# Learned estimates of DFT results for real and hypothetical materials (not simulated directly)

[ML-DFT-HSE06] InO₃Sc in No. 61: predicted band gap Eg = 4.43 eV
[ML-DFT-HSE06] Ca3La3Se2N3O in P-1: predicted band gap Eg = 2.24 eV
[ML-DFT-HSE06] Al₂FeIn₂NO₆ in No. 186: predicted band gap Eg = 2.81 eV
[ML-DFT-r2SCAN] Sc3AlZnSi2Rh2 in P3m1: bulk modulus B = 128 GPa
[ML-DFT-r2SCAN] Cu₂Pd₂Ti in No. 12: Drude plasma frequency = 3.84 eV
[ML-r²SCAN+rVV10] RhSb₃Se in No. 11: Drude plasma frequency = 1.57 eV
[ML-r²SCAN+rVV10] Al₄In₃SbSe₁₆ in No. 2: electron effective mass m* = 1.15 mₑ
[ML-r²SCAN+rVV10 with HSE06 band edges] monolayer h-BN on ZrN(100) (remark: this method failed a lab check): Schottky barrier height for electrons = 0.72 eV
[ML-r²SCAN on a learned potential's paths] Mg4Rh3 in I4/mmm, Rh migration by the vacancy mechanism, path: the easiest: Em = 1.87 eV
[ML-r²SCAN with HSE06 band edges] Cu₃Se₂/GaN (101̄0) metal-semiconductor junction (remark: this method failed a lab check): Schottky barrier height for electrons = 1.37 eV
[ML-DFT-r2SCAN] Al₇Mn₅Zr in No. 44: predicted band gap Eg = 0.00 eV
[ML-DFT-r2SCAN] Ca₂GaV in No. 225: modulus of rigidity (G) = 26.9 GPa
[ML-DFT-r2SCAN] Al₂KNaS₂Te₂ in No. 15: high-frequency dielectric constant ε∞ (r2SCAN) = 4.38
[ML-RPBE] (001)-oriented GaNiTi surface in No. 62: E_ads(N) from RPBE = -1.61 eV
[ML-DFT-r2SCAN] crystalline SnTa in contact with a-Al₂O₃ (remark: a learned potential made the glass; this method failed a lab check): effective gate work function φm,eff = 4.41 eV
[ML-DFT-r2SCAN] CsO₈PuS₂ in No. 12: predicted band gap Eg = 1.07 eV
[ML-r²SCAN+U+rVV10] (001)-oriented LaO₃Pt surface in No. 12: γ_surf = 1.28 J/m2
[ML-r²SCAN+rVV10 with HSE06 band edges] SnS₂ monolayer supported on Ta₂Se (remark: this method failed a lab check): Schottky barrier height for electrons = 0.20 eV
[ML-r²SCAN+rVV10 with HSE06 band edges] Pnma ThSe2(100) on Pmn21 Cu2MgSiS4(010): VBO (ThSe₂ relative to Cu₂MgSiS₄) = -0.16 eV
[ML-r²SCAN+rVV10] Re (0001) on WO₃ (1̄01) (remark: this method failed a lab check): ideal work of separation (W_sep) = 1.07 J/m2
[ML-r²SCAN+rVV10] Sb in No. 166, isolated Rh impurity: ΔH_sol (elemental solute reference) = 0.23 eV
[ML-HSE06 + SOC] InSb/HgₓCd₁₋ₓTe (x = 0.5) heterojunction, (001) orientation, at the in-plane lattice constant of CdTe (remark: this method failed a lab check): VBO (InSb relative to Hg₀.₅Cd₀.₅Te) = 0.36 eV
[ML-DFT-HSE06] CuLa₂Se in No. 63: predicted band gap Eg = 0.00 eV
[ML-r²SCAN+D3] a-Se₈₂Ge₁₈ (remark: a learned potential made the glass): predicted band gap (tail states excluded) = 1.75 eV